Estimated by a model fitted to DFT

I4/mmm Gd<sub>2</sub>BiO<sub>2</sub>(001) grown on I4/mcm Mo<sub>2</sub>B(001) by estimated r²SCAN+rVV10 => work of separation (WoS) 3.52 J m⁻²
Ni(111) on CeO2(110) (fluorite structure) by estimated r²SCAN+rVV10 (remark: this method failed a lab check: a work of adhesion's change between two substrates) => interfacial cleavage energy 1.65 J m⁻²
Sc(0001) on top of thortveitite-type Y<sub>2</sub>Si<sub>2</sub>O<sub>7</sub>(111) by estimated r²SCAN+rVV10 (remark: this method failed a lab check: a work of adhesion's change between two substrates) => interfacial cleavage energy 1.7 J m⁻²
P6<sub>3</sub>/mmc Ta<sub>2</sub>GaC(0001) grown on Im-3m Cr(110) by estimated r²SCAN+rVV10 => work of separation (WoS) 4.83 J m⁻²
P63/mmc Hf(10-10) on I-42d CuGaTe2(103) by estimated r²SCAN+rVV10 (remark: this method failed a lab check: work of separation) => work of separation (WoS) 2.44 J m⁻²
P-3m1 Ag<sub>2</sub>F(10-10) grown on Fm-3m LiH(100) by estimated r²SCAN+rVV10 (remark: this method failed a lab check: work of separation) => work of separation (WoS) 1.41 J m⁻²
P6/mmm SrAg<sub>5</sub>(0001) grown on P6/mmm HfB<sub>2</sub>(0001) by estimated r²SCAN+rVV10 => work of separation (WoS) 3.68 J m⁻²
Pnma SrSnO<sub>3</sub>(010) grown on Pm-3m KZnF<sub>3</sub>(100) by estimated r²SCAN+rVV10 => work of separation (WoS) 2.11 J m⁻²
P6<sub>3</sub>/mmc CuS(0001) grown on R-3m YOF(0001) by estimated r²SCAN+rVV10 (remark: this method failed a lab check: work of separation) => work of separation (WoS) 0.54 J m⁻²
R-3c Al<sub>2</sub>O<sub>3</sub>(01-12) grown on P-3m1 SrMg<sub>2</sub>N<sub>2</sub>(10-11) by estimated r²SCAN+rVV10 => work of separation (WoS) 1.56 J m⁻²
Fm-3m Pt(111) grown on I4/mmm TaNi<sub>2</sub>(112) by estimated r²SCAN+rVV10 => work of separation (WoS) 5.5 J m⁻²
P-6m2 LiPd(10-10) grown on P-3m1 Li<sub>2</sub>CeP<sub>2</sub>(0001) by estimated r²SCAN+rVV10 (remark: this method failed a lab check: work of separation) => work of separation (WoS) 1.63 J m⁻²
F-43m ZnTe(111)A grown on P2<sub>1</sub>/c Ba<sub>2</sub>Bi<sub>2</sub>O<sub>5</sub>(10-1) by estimated r²SCAN+rVV10 => work of separation (WoS) 0.65 J m⁻²
Fm-3m Co<sub>2</sub>MnSi(111) grown on P6<sub>3</sub>/mmc Pt<sub>2</sub>B(0001) by estimated r²SCAN+rVV10 => work of separation (WoS) 3.95 J m⁻²
Cu(001) on Ta2Si(101) (CuAl2 structure) by estimated r²SCAN+rVV10 (remark: this method has passed no lab check, and failed one on pairs that react) => interfacial cleavage energy 3.74 J m⁻²
I4/mcm Mo<sub>2</sub>B(001) grown on Pnma Cr<sub>3</sub>C(011) by estimated r²SCAN+rVV10 => work of separation (WoS) 5.52 J m⁻²
P63/mcm Mn5Ge3(10-10) on P4/nmm Ta2Se(001) by estimated r²SCAN+rVV10 => work of separation (WoS) 0.59 J m⁻²
P-3m1 NiTe<sub>2</sub>(0001) grown on Fm-3m Cu(111) by estimated r²SCAN+rVV10 => work of separation (WoS) 1.56 J m⁻²
Pm-3m ScPt(110) grown on C2/c Ta<sub>2</sub>O<sub>5</sub>(100) by estimated r²SCAN+rVV10 (remark: this method failed a lab check: work of separation) => work of separation (WoS) 1.96 J m⁻²
Pm-3m HfRu(110) grown on Pna2<sub>1</sub> ZnCl<sub>2</sub>(010) by estimated r²SCAN+rVV10 (remark: this method failed a lab check: work of separation) => work of separation (WoS) 1.63 J m⁻²
P63/mmc Tc(10-10) on R-3m Sb2Te3(0001) by estimated r²SCAN+rVV10 (remark: this method failed a lab check: work of separation) => work of separation (WoS) 1.78 J m⁻²
Pnnm OsAs2(010) on I-42d AgAlSe2(103) by estimated r²SCAN+rVV10 => work of separation (WoS) 1.03 J m⁻²
Im-3m Nb(100) grown on I4/mmm K<sub>2</sub>HgO<sub>2</sub>(001) by estimated r²SCAN+rVV10 (remark: this method failed a lab check: work of separation) => work of separation (WoS) 3.04 J m⁻²
Fm-3m YH<sub>2</sub>(110) grown on P4<sub>2</sub>/m PdS(101) by estimated r²SCAN+rVV10 (remark: this method failed a lab check: work of separation) => work of separation (WoS) 2.85 J m⁻²